According to ML-DFT-r2SCAN, CeZnPN (space group R-3m) has a formation energy of -1.18 eV/atom.